{"formula": "orthorhombic ZnCr2La5", "sg": "Immm, No. 71", "xc": "ML-DFT-r2SCAN", "plasma energy ħω_p [eV]": 2.2}
{"formula": "BaCa3Ge6Bi2Au8", "sg": "P-31m", "xc": "ML-DFT-r2SCAN", "plasma energy ħω_p [eV]": 3.9}
{"formula": "rhombohedral ordered Ba0.5Ca0.5Y3Al3O8", "sg": "R-3m, No. 166", "xc": "ML-r²SCAN+rVV10", "plasma energy ħω_p [eV]": 1.7}
{"formula": "orthorhombic InLaSb2", "sg": "C222_1, No. 20", "xc": "ML-r²SCAN+rVV10", "plasma energy ħω_p [eV]": 2.7}